# Output of a DFT surrogate

monolayer WS2 on Ta(111)
functional: ML-r2SCAN+rVV10 with HSE06 band edges
remark: this method failed a lab check
Schottky barrier height for electrons: 0.62 eV

TaSe2–1L-ZrSe2 interface
functional: ML-r2SCAN+rVV10 with HSE06 band edges
remark: this method failed a lab check
Schottky barrier height for electrons: 0.64 eV

Hf(0001)–1L-MoTe2 interface
functional: ML-r2SCAN+rVV10 with HSE06 band edges
remark: this method failed a lab check
Schottky barrier height for electrons: 0.61 eV

Au(100)–1L-HfSe2 interface
functional: ML-r2SCAN+rVV10 with HSE06 band edges
remark: this method failed a lab check
Schottky barrier height for electrons: 0.27 eV

monolayer WSi2N4 on TiTe2
functional: ML-r2SCAN+rVV10 with HSE06 band edges
remark: this method failed a lab check
Schottky barrier height for electrons: 2.00 eV

Ga(010)–1L-PtSe2 interface
functional: ML-r2SCAN+rVV10 with HSE06 band edges
remark: this method failed a lab check
Schottky barrier height for electrons: 0.89 eV

NbN(100)–1L-MoSi2N4 interface
functional: ML-r2SCAN+rVV10 with HSE06 band edges
remark: this method failed a lab check
Schottky barrier height for electrons: -0.15 eV

Pb(111)–1L-α-In2Se3 (tetrahedral In down) interface
functional: ML-r2SCAN+rVV10 with HSE06 band edges
remark: this method failed a lab check
Schottky barrier height for electrons: 0.12 eV

ZrSiTe–1L-PdS2 interface
functional: ML-r2SCAN+rVV10 with HSE06 band edges
remark: this method failed a lab check
Schottky barrier height for electrons: 0.93 eV

TiSe2–1L-HfS2 interface
functional: ML-r2SCAN+rVV10 with HSE06 band edges
remark: this method failed a lab check
Schottky barrier height for electrons: 0.58 eV

1T-TaS2–1L-PdSe2 interface
functional: ML-r2SCAN+rVV10 with HSE06 band edges
remark: this method failed a lab check
Schottky barrier height for electrons: 1.43 eV

Co(10-10)–1L-α-In2Se3 (tetrahedral In down) interface
functional: ML-r2SCAN+rVV10 with HSE06 band edges
remark: this method failed a lab check
Schottky barrier height for electrons: 0.20 eV

monolayer Bi2Te3 on PtTe2
functional: ML-r2SCAN+rVV10 with HSE06 band edges
remark: this method failed a lab check
Schottky barrier height for electrons: -0.56 eV

MoSi2(110)–1L-GaTe interface
functional: ML-r2SCAN+rVV10 with HSE06 band edges
remark: this method failed a lab check
Schottky barrier height for electrons: 0.49 eV

HfTe2–1L-GaS interface
functional: ML-r2SCAN+rVV10 with HSE06 band edges
remark: this method failed a lab check
Schottky barrier height for electrons: 1.27 eV

monolayer HfSe2 on TiS2
functional: ML-r2SCAN+rVV10 with HSE06 band edges
remark: this method failed a lab check
Schottky barrier height for electrons: 1.03 eV